Machine-learning estimates, not calculations

| compound | functional | remark | work of separation [J/m²] |
|---|---|---|---|
| Pm-3m ScAl3(111) on Fm-3m NiSi2(111) | ML-predicted r²SCAN+rVV10 | - | 2.13 |
| Fd-3m ScNi2(111) on P6/mmm MgB2(10-11) | ML-predicted r²SCAN+rVV10 | - | 3.75 |
| Pm-3m HfRu(111) on Im-3m Ta(111) | ML-predicted r²SCAN+rVV10 | - | 6.81 |
| film of LuPd(100) [Pm-3m] on CdTe(100) [F-43m] | ML-predicted r²SCAN+rVV10 | this method failed a lab check: work of separation | 1.97 |
| film of YSi(010) [Cmcm] on KMgH3(110) [Pm-3m] | ML-predicted r²SCAN+rVV10 | this method failed a lab check: work of separation | 0.89 |
| film of Mo3Ga(110) [Pm-3n] on Fe3Al2Si4(010) [Cmcm] | ML-predicted r²SCAN+rVV10 | - | 4.73 |
| film of ScB2(0001) [P6/mmm] on HfW2(111) [Fd-3m] | ML-predicted r²SCAN+rVV10 | - | 8.57 |
| film of VIr3(100) [Pm-3m] on Ba2NF(10-14) [R-3m] | ML-predicted r²SCAN+rVV10 | this method failed a lab check: work of separation | 2.22 |
| film of HfO2(111) [Fm-3m] on TbVO4(100) [I4_1/amd] | ML-predicted r²SCAN+rVV10 | - | 1.39 |
| Im-3m Mo(110) on R-3c TeO3(10-11) | ML-predicted r²SCAN+rVV10 | this method failed a lab check: work of separation | 5.45 |
| film of Co(111) [Fm-3m] on PtSi(101) [Pnma] | ML-predicted r²SCAN+rVV10 | - | 3.6 |
| film of TiH2(101) [I4/mmm] on GaP(100) [F-43m] | ML-predicted r²SCAN+rVV10 | this method failed a lab check: work of separation | 1.71 |
| film of Ir3Ge7(100) [Im-3m] on YGe3(010) [Cmcm] | ML-predicted r²SCAN+rVV10 | - | 2.72 |
| I41/amd Mo2N(101) on Im-3m Fe(110) | ML-predicted r²SCAN+rVV10 | - | 4.67 |
| Pm-3m HfIr3(100) on Pm-3m HoHg(110) | ML-predicted r²SCAN+rVV10 | - | 3.99 |
| P63/mmc Hf(0001) on I4/mmm WSi2(001) | ML-predicted r²SCAN+rVV10 | - | 4.47 |